Surrogate-model predictions

With surrogate r2SCAN+rVV10, we obtain for Fm$\bar{3}$m Th(110)/Fm$\bar{3}$m ScB$_{12}$(100) a work of separation of 3.7 J/m². With surrogate r2SCAN+rVV10, we obtain for Li(110) on top of B-terminated MgB$_{2}$(10$\bar{1}$4) (remark: this method has passed no lab check, and failed one on pairs that react) a work of separation of 1.96 J/m². Calculations on P21/m ZrTe3(001) on Pnma NiGe(101) with surrogate r2SCAN+rVV10 yield a work of separation of 1.24 J/m². With surrogate r2SCAN+rVV10, we obtain for Cmcm ScGe(001) on R-3m CuInO2(01-12) (remark: this method failed a lab check: work of separation) a work of separation of 1.46 J/m². With surrogate r2SCAN+rVV10, we obtain for Cmce BaSiN2(010) on P21/c SrNb2O6(010) a work of separation of 0.59 J/m². Calculations on P6/mmm TaB2(10-11) on Pm-3m NbRh3(110) with surrogate r2SCAN+rVV10 yield a work of separation of 4.2 J/m². With surrogate r2SCAN+rVV10, we obtain for Cmcm YGe(111)/I4/mmm Gd$_{2}$BiO$_{2}$(001) a work of separation of 1.97 J/m². Calculations on C2/m Al$_{2}$O$_{3}$(100)/I4/mcm AgAuF$_{4}$(100) with surrogate r2SCAN+rVV10 yield a work of separation of 0.57 J/m².